Estimated by a model fitted to DFT

Within estimated HSE06, a pair made of a nickel interstitial and a vanadium interstitial in diamond cubic Si (space group Fd3̄m) is found to have a binding energy for (Niᵢ–vanadiumᵢ)[2+] from Niᵢ[0] + vanadiumᵢ[2+] (positive if bound) of 0.19 eV.